cubic NaF (100)/zinc-blende ZnTe (110) stack
functional: ML-r2SCAN+rVV10 with HSE06 band edges
barrier height for holes going from NaF to ZnTe: -4.36 eV

trigonal RbCdIrCl6 [P312]
functional: ML-r2SCAN and r2SCAN+rVV10
static ε_r: 5.00

Fm-3m Au(111) on R-3 CaPdF6(12-32)
functional: ML-r2SCAN+rVV10 with HSE06 band edges
remark: this method failed a lab check
φ_Bn: 0.76 eV

tetragonal WO3 (001) with a monoclinic Ir4Si5 (001) overlayer
functional: ML-r2SCAN+rVV10 with HSE06 band edges
remark: this method failed a lab check
φ_Bn: -0.82 eV

WLu on amorphous HfSiO4
functional: ML-r2SCAN
remark: a learned potential made the glass; this method failed a lab check
effective work function of the metal on the dielectric: 3.75 eV

monoclinic Zn2HfO4 [C2/m]
functional: ML-r2SCAN
r2SCAN-calculated ε_inf: 3.87

AuPb2/3C-SiC (001)
functional: ML-r2SCAN with HSE06 band edges
remark: this method failed a lab check
φ_Bn: 0.49 eV

pyrochlore Sc2Ge2O7, (211) surface
functional: ML-r2SCAN
IP: 6.46 eV

amorphous Hf61Y39 oxynitride with 28% N
functional: ML-r2SCAN+rVV10
remark: a learned potential made the glass
ΔE_form: -3.19 eV/atom

rhombohedral MgBaMn3O8 [R-3m]
functional: ML-r2SCAN+U
remark: without LO-TO splitting
ω_max(Γ): 686 cm^-1

graphite/1L-ZrNCl
functional: ML-r2SCAN+rVV10 with HSE06 band edges
remark: this method failed a lab check
φ_Bn: 0.24 eV

a-Zr0.9Ba0.1O1.9 deposited on 4H-SiC
functional: ML-r2SCAN with hybrid band edges
remark: a learned potential made the glass; this method failed a lab check
electron injection barrier: 0.36 eV

amorphous As42Ga10Ge48
functional: ML-r2SCAN+D3
remark: a learned potential made the glass
energy of formation per atom: -0.15 eV/atom

monoclinic Ca5Mg7Be18Al [C2/m]
functional: ML-r2SCAN
compression modulus: 56 GPa

tetragonal LiCuZnSiTe4 [I-4], neutral vacant zinc site, Zn-rich growth conditions
functional: ML-r2SCAN+rVV10
E_f: 1.64 eV

amorphous Zr47Hf45Al8 oxide
functional: ML-r2SCAN+rVV10
remark: a learned potential made the glass
mass density: 7.20 g/cm^3